Estimates, from a fitted model

compound | ML-estimated formation enthalpy [eV/atom]
Pt3Th | -1.1
Nb2NpSi3 | -0.65
Np2S3 | -2.0
Li2U2Se7 | -1.3
Pa2ZnCl12 | -1.9
Co2Th | -0.25
PuZnO3 | -2.8
PaI5 | -1.0
W0.6U0.4Ti2O6 | -3.1
MnTh6 | -0.07
Pd5Th (P6/mmm, hexagonal) | -0.62
Fe2U3O8 | -3.0
FeNpO4 | -2.6
Np3Al2 | -0.29